At the ML-HSE06 level, a BaTi₂O₄(011) slab (P1̄) (from the bulk band edges) shows an IP of 3.1 eV.

At the ML-r2SCAN+rVV10 with HSE06 band edges level, SrSe(100) on top of YPtSb(110) shows a hole barrier from SrSe into YPtSb of -2.4 eV.

According to ML-r²SCAN, an YInOs(102) slab (Pnma) has a vacuum work function of 3.6 eV.

At the ML-r2SCAN+rVV10 level, 1L-PbI₂ in contact with CoSi₂(111) shows an ideal work of separation (unrelaxed) of 0.2 J m-2.

According to ML-r2SCAN+rVV10 with HSE06 band edges, the Pt₃Sn(111)/MgWO₄(1̄11) interface has a ΦBn of 1.1 eV.

According to an ML model of a learned potential, a-Si₀.₃₉Sr₀.₂₆Al₀.₂₆Sc₀.₀₉O₁.₅₆₅ has a mass density (ρ) of 3.2 g/cm³.

At the ML-r2SCAN, quasi-harmonic to first order level, SrTi₄Sn₂O₁₁ (P4₂nm) shows a mean linear thermal expansion coefficient at 300 K from r2SCAN of 7 ppm/°C.

According to ML-r2SCAN with HSE06 band edges, Hf₂Au on top of Ge(001) (remark: this method failed a lab check) has a ΦBn of 0.4 eV.

According to ML-r2SCAN with HSE06's shift, a-Ta₀.₈₅Si₀.₁₅O₂.₄₃ (remark: a learned potential made the glass; this method failed a lab check) has a predicted Tauc-plot optical bandgap of 4.8 eV.

At the ML-r2SCAN with hybrid band edges level, an a-LaN/Si gate stack (remark: a learned potential made the glass; this method failed a lab check) shows a ΔEc (LaN minus Si) of 0.3 eV.

At the ML-r2SCAN with HSE06's shift level, a-Hf₀.₆₃Zr₀.₂₃Si₀.₀₇Ta₀.₀₇O₂.₀₃₅ (remark: a learned potential made the glass; this method failed a lab check) shows a predicted Tauc-plot optical bandgap of 5.2 eV.

At the ML-r2SCAN with HSE06 band edges level, interstitial Mg in ZnMgSe2 (I-42d) (in the growth that favours it most) (remark: further charges may be stable) shows a midgap formation energy of 1.4 eV.

According to ML-r²SCAN, LiNi2Sn (Fm-3m) has an enthalpy of formation of -0.2 eV/atom.

According to ML-HSE06, YAgAu₄ (P6/mmm) has a predicted band gap of 0.0 eV.

According to ML-r²SCAN, a SrYIrO₆(0001) slab (P3̄1c) has a surface energy γ of 0.7 J m-2.

At the ML-r2SCAN+rVV10 level, a-Sn₀.₄₃In₀.₃₄Zr₀.₂₃O₁.₈₃ (remark: a learned potential made the glass) shows a mass density (ρ) of 6.4 g/cm³.

According to ML-DD-RSH-CAM, the point defect S(Sb) in HgGa₄Sb₄Te (R3m) (remark: further charges may be stable) has an E(0/-1) - E_VBM of 0.7 eV.

According to ML-r2SCAN+rVV10, a-Si–N (57 at.% Si and 43 at.% N, mass density 3.254 g cm⁻³) (remark: a learned potential made the glass) has a Young's modulus E of 261 GPa.

At the ML-HSE06 level, the point defect Mn(Hf) in HfTi₃O₈ (I4̄2m) (remark: further charges may be stable) shows an E(+1/0) - E_VBM of 0.8 eV.

According to ML-HSE06 with spin–orbit coupling, the interface of In₀.₆₂₅Al₀.₁₂₅Ga₀.₂₅Sb with Hg₀.₆₈₇₅Zn₀.₃₁₂₅S₀.₀₆₂₅Se₀.₅₆₂₅Te₀.₃₇₅ on InAs(001) (remark: this method failed a lab check) has an electron barrier from In₀.₆₂₅Al₀.₁₂₅Ga₀.₂₅Sb into Hg₀.₆₈₇₅Zn₀.₃₁₂₅S₀.₀₆₂₅Se₀.₅₆₂₅Te₀.₃₇₅ of -0.9 eV.

At the ML model of a dielectric-dependent hybrid with spin–orbit coupling level, La0.5Y0.5ScO3/K0.5Ag0.5SbO3 on K0.5Ag0.5SbO3(001) (remark: this method failed a lab check) shows an electron barrier from La₀.₅Y₀.₅ScO₃ into K₀.₅Ag₀.₅SbO₃ of -4.0 eV.

According to ML-r²SCAN, Sc₂Cu₂SbTe₃Pd (P1̄) has a Drude plasma frequency of 1.7 eV.

At the ML-HSE06 with spin–orbit coupling level, the interface of In₀.₆₈₇₅Al₀.₃₁₂₅As₀.₅₆₂₅Sb₀.₄₃₇₅ with Al₀.₁₂₅Ga₀.₈₇₅Sb on GaSb(001) (remark: this method failed a lab check) shows a hole barrier from In₀.₆₈₇₅Al₀.₃₁₂₅As₀.₅₆₂₅Sb₀.₄₃₇₅ into Al₀.₁₂₅Ga₀.₈₇₅Sb of -0.3 eV.

At the ML-HSE06 level, CeNiS5 (Cmcm) shows a predicted band gap of 0.0 eV.